# Learned estimates of DFT results for known or invented materials

| Formula | Space group | Case | Theory | CO adsorption energy (HSE06+D4) [eV] |
|---|---|---|---|---|
| CaTaO4 | P-1 | (001) surface | an ML model of the study of adsorption in HSE06+D4 (starting from r2SCAN's structures) | -0.6 |